Estimates from a network trained on simulations for real and hypothetical materials (not calculations)

Rh(111)/AlN(11−20)
functional: ML-r2SCAN+rVV10
remark: this method failed a lab check
interfacial work of separation: 2.44 J m-2

Al(001) on ZrO2(−111) (baddeleyite structure)
functional: ML-r2SCAN+rVV10
remark: this method failed a lab check
interfacial work of separation: 1.08 J m-2

AgMg(110)/SnO2-ended BaSnO3(001)
functional: ML-r2SCAN+rVV10
remark: this method failed a lab check
interfacial work of separation: 1.83 J m-2

CuZn(110)/Nb2O5(110)
functional: ML-r2SCAN+rVV10
remark: this method failed a lab check
interfacial work of separation: 0.83 J m-2

V(110)/La-ended La2SiO5(010)
functional: ML-r2SCAN+rVV10
remark: this method failed a lab check
interfacial work of separation: 1.69 J m-2

Ga(010) on V-ended V3Si(111) (A15 structure)
functional: ML-r2SCAN+rVV10
remark: this method failed a lab check
interfacial work of separation: 3.10 J m-2

Ag(001)/LaPO4(010)
functional: ML-r2SCAN+rVV10
remark: this method failed a lab check
interfacial work of separation: 0.51 J m-2

Ni(111)/YTaO4(010)
functional: ML-r2SCAN+rVV10
remark: this method failed a lab check
interfacial work of separation: 0.92 J m-2

Ta(110)/SrHfO3(001)
functional: ML-r2SCAN+rVV10
remark: this method failed a lab check
interfacial work of separation: 2.15 J m-2

Pt(001)/ZnO(11−20)
functional: ML-r2SCAN+rVV10
remark: this method failed a lab check
interfacial work of separation: 1.71 J m-2

Ce(001)/B-ended AlB2(10−14)
functional: ML-r2SCAN+rVV10
remark: this method failed a lab check
interfacial work of separation: 3.09 J m-2

Ta(110)/Zr-ended Zr2SnC(0001)
functional: ML-r2SCAN+rVV10
remark: this method failed a lab check
interfacial work of separation: 4.32 J m-2